ML-r2SCAN+rVV10 gives a film of R-3c LaCuO3 (01-12) on Fd-3m Si (100), coincidence cell 2 (remark: this method failed a lab check) a work of separation of 5.3 J/m².
ML-r2SCAN+rVV10 gives Pnnm FeSe2(101) on Fm-3m Co2FeAl(100) (remark: this method failed a lab check) a work of separation of 2.8 J/m².
ML-r2SCAN+rVV10 predicts that a film of R-3m Y2C (10-14) on Fm-3m Co (100) (remark: this method failed a lab check) has a work of separation of 2.7 J/m².
ML-r2SCAN+rVV10 predicts that a film of F-43m HoAuSn (110) on F-43m YPtSb (110) (remark: this method failed a lab check) has a work of separation of 2.4 J/m².
ML-r2SCAN+rVV10 predicts that a film of P6_3/mmc Hf (10-11) on Fm-3m Li2Te (111) (remark: this method failed a lab check) has a work of separation of 0.9 J/m².
ML-r2SCAN+rVV10 predicts that R32 Ni3S2(10-11) on Pnma YF3(010) (remark: this method failed a lab check) has a work of separation of 0.4 J/m².
ML-r2SCAN+rVV10 predicts that a film of F-43m GaSb (110) on P4_2/mnm GeO2 (100) (remark: this method failed a lab check) has a work of separation of 0.5 J/m².
ML-r2SCAN+rVV10 gives a film of I4_1/amd Sn (110) on P6_3/mmc Na3P (0001) (remark: this method failed a lab check) a work of separation of 0.8 J/m².
ML-r2SCAN+rVV10 predicts that I4/mcm Ta2Ni(101) on P4/nbm BaAl2Te4(100) (remark: this method failed a lab check) has a work of separation of 1.8 J/m².
ML-r2SCAN+rVV10 gives a film of Fm-3m CoSi2 (110) on P6_3/mcm Y5Ge3 (0001) (remark: this method failed a lab check) a work of separation of 2.9 J/m².
ML-r2SCAN+rVV10 predicts that F-43m BAs(110) on Immm LiC(112), fit 2 (remark: this method failed a lab check) has a work of separation of 1.0 J/m².
ML-r2SCAN+rVV10 predicts that a film of I4/mmm Sr2ZnN2 (110) on R-3m Sb2Te3 (0001), coincidence cell 2 (remark: this method failed a lab check) has a work of separation of 0.5 J/m².
ML-r2SCAN+rVV10 gives Pm-3m PrMg(100) on C2/m CuAl(001) (remark: this method failed a lab check) a work of separation of 2.8 J/m².
ML-r2SCAN+rVV10 predicts that P-3m1 HfS2(0001) on Pnma SnSe(100) (remark: this method failed a lab check) has a work of separation of 0.3 J/m².
ML-r2SCAN+rVV10 gives a film of Fm-3m SrF2 (111) on Fm-3m NiSi2 (111) (remark: this method failed a lab check) a work of separation of 0.7 J/m².
ML-r2SCAN+rVV10 gives a film of Fm-3m ScAs (100) on P2_1/m PbTi3O7 (100) (remark: this method failed a lab check) a work of separation of 0.7 J/m².